formula & method & remark & barrier height Φ$_{Bn}$ [eV] \\
\hline
Im$\bar{3}$m Nb(100)/Fm$\bar{3}$m LaN(100) Schottky contact & ML-r²SCAN+rVV10 with HSE06 band edges & this method failed a lab check & -0.51 \\
P4/mmm SrNb$_4$O$_6$(001)/Pmn2$_1$ Ag$_3$PS$_4$(100) Schottky contact & ML-r²SCAN+rVV10 with HSE06 band edges & this method failed a lab check & 0.42 \\
P6$_3$/mmc Ru(0001)/Pnma Tl$_2$BeF$_4$(001) Schottky contact & ML-r²SCAN+rVV10 with HSE06 band edges & this method failed a lab check & 2.17 \\
P6$_3$/mmc Os(0001)/P2$_1$/m V$_2$O$_5$(001) Schottky contact & ML-r²SCAN+rVV10 with HSE06 band edges & this method failed a lab check & 0.27 \\